Surrogate-model predictions for known or invented materials (not calculations)

We ran ML-r²SCAN on Hf2ZrRu3 (P2_1/m, no. 11) and found that its CIE L* is 76.6. We ran ML-r²SCAN on Ca3Zn8Al (R3m, no. 160) and found that its CIE L* is 90.2. We ran ML-r²SCAN on LaOs2B2 (Pmma, no. 51) and found that its CIE L* is 74.9. When Mg4Ru2GeZn (P-6m2, no. 187) is calculated with ML-r²SCAN, the CIE L* is 76.7. We ran ML-r²SCAN on CrRuRh2 (Pmm2) and found that its CIE L* is 86.4. We ran ML-r²SCAN on Ca3Ta3Nb2N10 (P63/mcm) and found that its CIE L* is 64.3. We ran ML-r²SCAN on HfZn2 (Cmmm, no. 65) and found that its CIE L* is 76.0. When Hf2NiIrPt2Rh2 (I4/mmm, no. 139) is calculated with ML-r²SCAN, the CIE L* is 76.7.